# ML estimates for known or invented materials (not calculations)

ML-HSE run on amorphous As24Si54Ge22 (remark: a learned potential made the glass) finished: predicted band gap excluding tail states = 1.90 eV